Estimates from a network trained on simulations for possibly hypothetical materials (not simulated directly).

Calculations on a cubic Fe(110) contact to cubic TlCl(110) with ML-r²SCAN+rVV10 with HSE06 band edges (remark: this method failed a lab check) yield an electron barrier of 0.01 eV.

With ML-r²SCAN+rVV10, we obtain for the (001) face of AmSbS (space group P2$_1$/m) a work function of 4.66 eV.

Calculations on CuV (space group Cmmm) with ML-r2SCAN yield a predicted band gap of 0.00 eV.

With ML-r2SCAN, we obtain for RhSm$_4$Li (space group F$\bar{4}$3m) a bulk modulus of 45.6 GPa.

Calculations on Ca3YIn2 (space group P-4m2) with ML-r²SCAN+rVV10 yield a plasma frequency of 2.48 eV.

Calculations on Ir$_5$FeNb$_2$ (space group Amm2) with ML-r2SCAN yield a resistivity at 300 K of 31.9 μΩ cm.

With ML-HSE06 with spin–orbit coupling, we obtain for the Si$_{1-x}$Sn$_x$ (x = 0.0625)/Si$_{1-x}$Ge$_x$ (x = 0.1875) interface, (110) orientation, at the in-plane lattice constant of Ge (remark: this method failed a lab check) a hole barrier from the first layer into the second of -0.01 eV.

Calculations on the (011) surface of Ca2VN3 (space group P1) (from the bulk band edges) with ML-r2SCAN yield an ionization potential of 3.18 eV.

With ML-r2SCAN, we obtain for Cr$_2$Li$_2$SiS$_6$ (space group C2/m) an energy of formation of -1.13 eV per atom.

Calculations on the (01$\bar{1}$4) face of VTiGeC (space group P$\bar{3}$m1) with an ML model of the study of adsorption in HSE06 (starting from r²SCAN's structures) yield an adsorption energy of OH by HSE06 of -1.37 eV.

Calculations on neutral V$_\text{O}$ in InTi$_3$O (space group Pm$\bar{3}$m) (O-rich) with ML-r2SCAN yield a defect formation energy of 5.82 eV.

Calculations on Co$_{67}$Cr$_{13}$Si$_{20}$ glass with ML-r2SCAN (remark: a learned potential made the glass) yield a formation energy of -0.02 eV/atom.

Calculations on In and Pt on each other's sites in ErPt4In (space group F-43m) (charge: 0) with ML-r2SCAN yield an energy to exchange two nearby atoms of 1.67 eV.

With ML-r2SCAN, we obtain for the (001) face of PtSiP (space group Pbca) an adsorption energy of OH by r2SCAN of -0.76 eV.

With ML-r²SCAN+rVV10, we obtain for Fm-3m NaCl(110) on C2/c Ta2O5(110) (remark: this method failed a lab check) a work of separation of 0.78 J/m².

With ML-r2SCAN, we obtain for Ni$_3$CdMgO$_5$ (space group P$\bar{1}$) a predicted band gap of 1.76 eV.

Calculations on PrSbS$_3$ (space group Cmcm) with ML-r2SCAN yield a hole mass of 0.54 m_e.

With ML-r2SCAN, we obtain for AuRh$_2$Pt$_2$Pd$_2$Zn (space group P4mm) a predicted band gap of 0.00 eV.

With ML-r²SCAN+rVV10, we obtain for a cubic BN(110)/rhombohedral As(0001) junction (remark: this method failed a lab check) a work of separation of 0.34 J/m².

Calculations on a dilute Bi dopant in Te (space group C2/m) with ML-r²SCAN+rVV10 yield a heat of solution from its element of -0.34 eV.

Calculations on Ga2Si2O7 (space group P21/m) with ML-r2SCAN yield a mean electron mass of 0.43 electron masses.

Calculations on Li$_\text{Mg}$ in PdMgSm$_2$O$_6$ (space group P2$_1$/c) with an ML model of the study of a defect (r²SCAN, against HSE06's band edges, with one trapped carrier's self-interaction removed) (remark: further charges may be stable) yield a defect's formation energy in mid-gap, under the growth that favours it of 0.10 eV.

Calculations on the (010) surface of Mo2Rh2Cl (space group Cmce) with ML-r2SCAN yield a work function of 4.58 eV.

With ML-r²SCAN+U, we obtain for RbAsO$_5$P (space group P2$_1$/c) a shear modulus of 17.0 GPa.